ZnS0.1875Se0.8125/Ge0.9375Sn0.0625 on Si(001); ML-HSE06 + spin-orbit coupling (remark: this method failed a lab check); band offset CBM(Ge0.9375Sn0.0625) − CBM(ZnS0.1875Se0.8125) -0.08 eV